Output of a DFT surrogate for real and hypothetical materials (not first-principles results)

Compound, Symmetry, Theory, Resistivity ρ at 300 K [μΩ·cm]
Y4Ru3Au, P4/mmm, ML-r²SCAN, 9.9
palladium germanide (PdGe), Pnma, ML-r²SCAN, 15.6
manganese nickel germanide (MnNiGe3), P2/m, ML-r²SCAN, 46.3
zirconium scandium manganese oxide (Zr3Sc2Mn16O3), R3m, ML-PBEsol+SOC, 204
scandium nickel hydride (ScNiH3), Cmcm, ML-r²SCAN, 16.5
yttrium copper nitride (Y6Cu2N), P21/c, ML-r²SCAN, 199
LuPa3Cu4Pd3Pt, I4mm, ML-r²SCAN, 35.3
terbium palladium germanide (TbPdGe2), P4/nmm, ML-r²SCAN, 40.6
Y2Lu4Ge3O2, I4/mmm, ML-PBEsol+SOC, 61
intermetallic Sr4Ca8Co3, P-1, ML-r²SCAN, 53
scandium molybdenum oxide (ScMoO2), P-1, ML-PBEsol, 25.2
lanthanum sulfide (La3S4), Fm-3m, ML-PBEsol+SOC, 73